ML estimates for known or invented materials (not calculations).

Q: What does ML-r2SCAN give for the HfPt/amorphous Al2O3 interface, with 2 O/nm² at the interface (remark: a learned potential made the glass)?
A: The unrelaxed work of separation is 3.38 J/m².

Q: What does ML-r2SCAN give for the largely disordered LaRe/amorphous Al2O3 interface, with 7 O/nm² at the interface (remark: a learned potential made the glass)?
A: The unrelaxed work of separation is 2.81 J/m².

Q: What does ML-r2SCAN give for the largely disordered HfMg/amorphous ZrO2 interface, with 2 O/nm² at the interface (remark: a learned potential made the glass)?
A: The unrelaxed work of separation is 4.22 J/m².

Task: estimate the ML-r2SCAN result for the Al3Ca/amorphous HfSiO4 interface (remark: a learned potential made the glass).
Answer: unrelaxed work of separation 1.68 J/m²

Task: estimate the ML-r2SCAN result for largely disordered NiCd on amorphous Al2O3 (remark: a learned potential made the glass).
Answer: unrelaxed work of separation 0.93 J/m²

Task: estimate the ML-r2SCAN result for the crystalline Pt3VN4/amorphous ZrO2 interface (remark: a learned potential made the glass).
Answer: unrelaxed work of separation 2.07 J/m²

Task: estimate the ML-r2SCAN result for the Hf3Zr/amorphous ZrO2 interface, with 2 O/nm² at the interface (remark: a learned potential made the glass).
Answer: unrelaxed work of separation 4.29 J/m²

Q: What does ML-r2SCAN give for the crystalline Ni3Ti/amorphous Al2O3 interface (remark: a learned potential made the glass)?
A: The unrelaxed work of separation is 2.98 J/m².

Q: What does ML-r2SCAN give for the Ti3Cd/amorphous Al2O3 interface, with 2 O/nm² at the interface (remark: a learned potential made the glass)?
A: The unrelaxed work of separation is 2.64 J/m².

Task: estimate the ML-r2SCAN result for the Hf3Y/amorphous Al2O3 interface (remark: a learned potential made the glass).
Answer: unrelaxed work of separation 3.69 J/m²

Q: What does ML-r2SCAN give for the VIr/amorphous ZrO2 interface (remark: a learned potential made the glass)?
A: The unrelaxed work of separation is 3.35 J/m².

Task: estimate the ML-r2SCAN result for the crystalline Ti3HfN4/amorphous SiO2 interface (remark: a learned potential made the glass).
Answer: unrelaxed work of separation 0.95 J/m²

Task: estimate the ML-r2SCAN result for the largely disordered Ir3La/amorphous Al2O3 interface, with 2 O/nm² at the interface (remark: a learned potential made the glass).
Answer: unrelaxed work of separation 2.75 J/m²

Task: estimate the ML-r2SCAN result for Ca3Y on amorphous Al2O3 (remark: a learned potential made the glass).
Answer: unrelaxed work of separation 3.16 J/m²

Task: estimate the ML-r2SCAN result for CdCa on amorphous HfO2 with 4.5 O/nm² between them (remark: a learned potential made the glass).
Answer: unrelaxed work of separation 3.16 J/m²

Task: estimate the ML-r2SCAN result for the largely disordered AlAu/amorphous Al2O3 interface, with 7 O/nm² at the interface (remark: a learned potential made the glass).
Answer: unrelaxed work of separation 3.47 J/m²

Q: What does ML-r2SCAN give for LuTi on amorphous HfSiO4 (remark: a learned potential made the glass)?
A: The unrelaxed work of separation is 3.19 J/m².

Task: estimate the ML-r2SCAN result for Sc3Mg on amorphous ZrO2 with 7 O/nm² between them (remark: a learned potential made the glass).
Answer: unrelaxed work of separation 3.91 J/m²

Q: What does ML-r2SCAN give for the crystalline Nb3Ru/amorphous ZrO2 interface (remark: a learned potential made the glass)?
A: The unrelaxed work of separation is 3.33 J/m².

Task: estimate the ML-r2SCAN result for the Cd3Pb/amorphous ZrO2 interface (remark: a learned potential made the glass).
Answer: unrelaxed work of separation 0.41 J/m²

Task: estimate the ML-r2SCAN result for the largely disordered Sc3Ni/amorphous HfO2 interface (remark: a learned potential made the glass).
Answer: unrelaxed work of separation 4.34 J/m²

Q: What does ML-r2SCAN give for the Zr3Ga/amorphous Al2O3 interface, with 4.5 O/nm² at the interface (remark: a learned potential made the glass)?
A: The unrelaxed work of separation is 2.87 J/m².

Task: estimate the ML-r2SCAN result for Ba3Ir on amorphous Al2O3 (remark: a learned potential made the glass).
Answer: unrelaxed work of separation 2.05 J/m²

Task: estimate the ML-r2SCAN result for the crystalline TaZrN2/amorphous Al2O3 interface (remark: a learned potential made the glass).
Answer: unrelaxed work of separation 1.06 J/m²